Surrogate-model predictions

Within ML-predicted HSE06, a Li interstitial paired with a N interstitial in cubic diamond (C) (remark: shallow levels aren't counted) is found to have a E(+1/0) − E_VBM of 1.46 eV.

The B_C-N_i complex in 4H-SiC was studied in ML-predicted HSE06 (remark: shallow levels aren't counted), where its position of the +3/+2 level above the VBM equals 0.16 eV.

Within ML-estimated HSE06, As on N's site next to interstitial N in wurtzite AlN (remark: shallow levels aren't counted) is found to have a (+1/0) level measured from the valence band maximum of 2.39 eV.

Within ML-HSE06, an extra, interstitial F atom beside a Te_O substitution in monoclinic ZrO2 (remark: shallow levels aren't counted) is found to have a E(+6/+5) − E_VBM of 0.15 eV.

Within ML-HSE06, Nb at a site normally held by Hf in the first coordination shell of an interstitial N atom in HfO2 in Pca21 (remark: shallow levels aren't counted) is found to have a +4/+3 thermodynamic level (from VBM) of 1.4 eV.

Te on O's site next to interstitial Ni in ceria (CeO2) in Fm-3m was studied in ML-HSE06 (remark: shallow levels aren't counted), where its location of ε(+4/+2) above the valence band edge equals 1.21 eV.

Within ML-predicted HSE06, the C_La-V_O complex in hexagonal La2O3 (remark: shallow levels aren't counted) is found to have a transition level for +1/-1 relative to the VBM of 3.76 eV.

Within ML-predicted HSE06, the first-neighbour pair formed by the Sb_Si substitutional defect and an extra H atom between lattice sites in β-Si3N4 (remark: shallow levels aren't counted) is found to have a 0/-2 thermodynamic level (from VBM) of 4.38 eV.

The Ga_N-Cl_i complex in BN in F-43m was studied in ML-estimated HSE06 (remark: shallow levels aren't counted), where its ε(+1/0) above the valence band maximum equals 2.35 eV.

Interstitial C directly beside one Fe atom in place of a host Al atom in α-Al2O3 was studied in ML-estimated HSE06 (remark: shallow levels aren't counted), where its +3/+1 level relative to the VBM equals 2.25 eV.

Within surrogate HSE06, a nearest-neighbor pair of an extra, interstitial N atom and substitutional Se on the O sublattice in alpha-quartz SiO2 in P3221 (remark: shallow levels aren't counted) is found to have a transition level above valence band (0/-1) of 4.25 eV.

The 1NN complex of substitutional Si on the S site with W substituting for Mo in 2H-MoS2 in P63/mmc was studied in surrogate HSE06 (remark: shallow levels aren't counted), where its ε(-1/-2) − E_V equals 1.38 eV.